{"formula": "GdHg2Sn", "sg": "Fm-3m, No. 225", "xc": "ML-r2SCAN meta-GGA", "daylight through a 10 nm film [%]": 20.1}
{"formula": "Ba6GaSnH12Ru2", "sg": "P21, No. 4", "xc": "ML-r2SCAN meta-GGA", "electron density of states mass [m_e]": 4.1}
{"formula": "HfZrMnS6", "sg": "C2/m, No. 12", "case": "temperature: 300 K", "xc": "ML-r²SCAN+rVV10", "median lifetime (heat carriers) [ps]": 21.7}
{"formula": "CaZrPt2", "sg": "P4/mmm, No. 123", "xc": "ML-r2SCAN meta-GGA", "elastic constant (C12) [GPa]": 89}
{"formula": "RbLiNpSe3", "sg": "Cmcm, No. 63", "xc": "ML-r²SCAN+rVV10", "electron mass (along c) [m_e]": 4.4}
{"formula": "TaV2Mo3", "sg": "P4/mmm", "xc": "ML-r2SCAN meta-GGA", "Young's modulus [GPa]": 172}
{"formula": "Ca7Zn16Bi2Pd2", "sg": "C2/m, No. 12", "xc": "ML-r2SCAN meta-GGA", "interband ε2 (0.5 eV)": 89}
{"formula": "ordered Cd0.125Mg1.875SiO4", "sg": "P1, No. 1", "xc": "ML-r²SCANh", "estimated band gap with spin-orbit coupling [eV]": 5.83}
{"formula": "Fr2NpI6", "sg": "Fm-3m, No. 225", "xc": "ML-r²SCAN+U+rVV10", "net magnetic moment [μB/atom]": 0.000}
{"formula": "Sr3LaTi4WO13(001)", "sg": "C2, No. 5", "case": "from the bulk band edges", "xc": "ML-r²SCAN+U", "electron affinity [eV]": 2.07}
{"formula": "TiSc2Al2", "sg": "P4/mbm, No. 127", "xc": "ML-r2SCAN meta-GGA", "reflectance (450 nm) [%]": 44.1}
{"formula": "La3Ru8P8", "sg": "P4/mmm", "xc": "ML-r2SCAN meta-GGA", "absorption of a small sphere in water (700 to 1350 nm) [μm²/μm³]": 6.72}